Q: What does ML-r²SCAN+rVV10 give for a fcc Al (111)/cubic NiAl (110) junction (remark: this method failed a lab check)?
A: The work of separation is 2.57 J/m².

Q: What does ML-r²SCAN+rVV10 give for a monoclinic TiS₃ (001)/rhombohedral AlF₃ (101̄4) junction, coincidence cell 2 (remark: this method failed a lab check)?
A: The work of separation is 0.19 J/m².

Task: estimate the ML-r²SCAN+rVV10 result for a hexagonal NbAu₂ (101̄0)/rhombohedral RbDyS₂ (0001) junction (remark: this method failed a lab check).
Answer: work of separation 0.38 J/m²

Task: estimate the ML-r²SCAN+rVV10 result for Pnma SrGd2O4(100) on Fd-3m Si(110), fit 2 (remark: this method failed a lab check).
Answer: work of separation 1.17 J/m²

Task: estimate the ML-r²SCAN+rVV10 result for a trigonal MgBr₂ (0001)/rock-salt NdSb (100) junction (remark: this method failed a lab check).
Answer: work of separation 0.25 J/m²

Task: estimate the ML-r²SCAN+rVV10 result for a cubic NaBr (100)/cubic ZrO₂ (110) junction, coincidence cell 2 (remark: this method failed a lab check).
Answer: work of separation 0.57 J/m²

Q: What does ML-r²SCAN+rVV10 give for an orthorhombic PbZrO₃ (001)/orthorhombic In₄Se₃ (010) junction (remark: this method failed a lab check)?
A: The work of separation is 0.50 J/m².

Task: estimate the ML-r²SCAN+rVV10 result for a trigonal BaMg₂As₂ (0001)/chalcopyrite AgGaTe₂ (101) junction (remark: this method failed a lab check).
Answer: work of separation 0.61 J/m²

Task: estimate the ML-r²SCAN+rVV10 result for a cubic BAs (110)/tetragonal AgGaS₂ (101) junction (remark: this method failed a lab check).
Answer: work of separation 0.86 J/m²

Q: What does ML-r²SCAN+rVV10 give for an antifluorite Ir₂P (100)/orthorhombic GeAsSe (001) junction (remark: this method failed a lab check)?
A: The work of separation is 2.33 J/m².

Q: What does ML-r²SCAN+rVV10 give for an orthorhombic Si₂N₂O (100)/trigonal SnS₂ (0001) junction (remark: this method failed a lab check)?
A: The work of separation is 0.51 J/m².

Q: What does ML-r²SCAN+rVV10 give for a trigonal Ag₂F (101̄0)/tetragonal PdS (001) junction (remark: this method failed a lab check)?
A: The work of separation is 1.28 J/m².

Q: What does ML-r²SCAN+rVV10 give for a cubic GaP (111)B/X₁-La₂SiO₅ (100) junction (remark: this method failed a lab check)?
A: The work of separation is 1.17 J/m².

Q: What does ML-r²SCAN+rVV10 give for a CuAl2-type FeSn₂ (110)/rutile IrO₂ (110) junction, coincidence cell 3 (remark: this method failed a lab check)?
A: The work of separation is 2.60 J/m².

Task: estimate the ML-r²SCAN+rVV10 result for a hexagonal AlN (112̄0)/tetragonal Cu₂HgGeS₄ (110) junction (remark: this method failed a lab check).
Answer: work of separation 0.95 J/m²

Q: What does ML-r²SCAN+rVV10 give for a tetragonal Mo₅Ge₃ (110)/trigonal CaMg₂As₂ (0001) junction (remark: this method failed a lab check)?
A: The work of separation is 1.67 J/m².

Q: What does ML-r²SCAN+rVV10 give for a hexagonal MgB₂ (101̄0)/fergusonite NdNbO₄ (110) junction, coincidence cell 2 (remark: this method failed a lab check)?
A: The work of separation is 1.59 J/m².

Q: What does ML-r²SCAN+rVV10 give for a δ-Ni₂Si (100)/pyrite-type CuS₂ (100) junction (remark: this method failed a lab check)?
A: The work of separation is 2.16 J/m².

Task: estimate the ML-r²SCAN+rVV10 result for Fm-3m Li2S(110) on R-3c Al2O3(01-12) (remark: this method failed a lab check).
Answer: work of separation 0.95 J/m²

Q: What does ML-r²SCAN+rVV10 give for a trigonal SrMg₂Sb₂ (0001)/monoclinic Cu₂SnS₃ (010) junction (remark: this method failed a lab check)?
A: The work of separation is 0.96 J/m².

Q: What does ML-r²SCAN+rVV10 give for Cmcm La3TaO7(001) on P-3m1 BaMg2Sb2(0001) (remark: this method failed a lab check)?
A: The work of separation is 1.22 J/m².

Q: What does ML-r²SCAN+rVV10 give for Fm-3m AgCl(100) on P21/c TaON(100) (remark: this method failed a lab check)?
A: The work of separation is 0.77 J/m².

Task: estimate the ML-r²SCAN+rVV10 result for Pca21 ZrO2(210) on I4/mcm Nb5Si3(101) (remark: this method failed a lab check).
Answer: work of separation 2.33 J/m²

Task: estimate the ML-r²SCAN+rVV10 result for P6/mmm NbAu2(10-10) on R-3 In6WO12(0001) (remark: this method failed a lab check).
Answer: work of separation 2.95 J/m²

Q: What does ML-r²SCAN+rVV10 give for a cubic GaAs (110)/tetragonal MgF₂ (101) junction (remark: this method failed a lab check)?
A: The work of separation is 0.34 J/m².

Q: What does ML-r²SCAN+rVV10 give for a 413 MAX phase AlTi₄N₃ (0001)/ferroelectric orthorhombic ZrO₂ (100) junction (remark: this method failed a lab check)?
A: The work of separation is 3.11 J/m².

Task: estimate the ML-r²SCAN+rVV10 result for I41/amd Sn(101) on Pm-3m NiAl(110) (remark: this method failed a lab check).
Answer: work of separation 1.79 J/m²

Task: estimate the ML-r²SCAN+rVV10 result for an orthorhombic Sc₂Se₃ (001)/orthorhombic Ag₂SeO₄ (001) junction (remark: this method failed a lab check).
Answer: work of separation 1.01 J/m²

Q: What does ML-r²SCAN+rVV10 give for P63/mmc BaNiO3(10-10) on Pca21 ZrO2(110) (remark: this method failed a lab check)?
A: The work of separation is 1.31 J/m².

Q: What does ML-r²SCAN+rVV10 give for a rock-salt CdO (100)/orthorhombic RuAs₂ (001) junction, coincidence cell 2 (remark: this method failed a lab check)?
A: The work of separation is 1.48 J/m².

Task: estimate the ML-r²SCAN+rVV10 result for I4/mmm VNi3(112) on I4/mmm CaO2(001) (remark: this method failed a lab check).
Answer: work of separation 5.69 J/m²

Q: What does ML-r²SCAN+rVV10 give for Fm-3m TiN(100) on P213 CoSi(100) (remark: this method failed a lab check)?
A: The work of separation is 2.35 J/m².